Rough figures, taken from calculations and perturbed at random

Hf1 O4 Zr1 (space group Pc), substitutional Sc impurity at the Hf site complexed with a substitutional C impurity at the O site, long-range-ordered alloy by approximate HSE06 hybrid DFT (remark: the host may rearrange around C_O–Sc_Hf(+5); C_O–Sc_Hf(+5) may not be converged; the host may rearrange around C_O–Sc_Hf(+3)) => (+5/+3) CTL above the VBM 3.24 eV
monoclinic HfO<sub>2</sub>, substitutional W impurity at the Hf site complexed with a substitutional Lu impurity at the Hf site by approximate HSE06 hybrid DFT => (0/-1) CTL above the VBM 3.38 eV